Estimates, from a fitted model

ML-estimated second-order elastic constant C11 [GPa]:
Nb0.61Mo0.39 is 342
MnDySbO is 126
Ru0.78Fe0.22 is 450
Tb0.9Dy0.1 is 67
CoNb3 is 347
Co0.85In0.15Sb3Pt0.004 is 167
cubic CoZnTi (space group Im-3m, no. 229) is 208
HfTe2O8 is 272
Cs3CaAlF8 is 66
Fe2S3 is 87
Ag0.79Mg0.21 is 104
Pt2Sm2O7 is 329
Cu5TiNd is 155
CdTiNb is 180
CsKCl2 is 37.9
Re0.9Ni0.1 is 571
Fe2InMn is 132
Al0.68Y0.32As is 114
RhGaO3 is 374
F is 6.3
Ni2Al2HoC is 228
Hf0.8Y0.2O1.909 is 357
rhombohedral Tl3PS3 (space group R3m, no. 160) is 31.8
ZnH2 is 38.5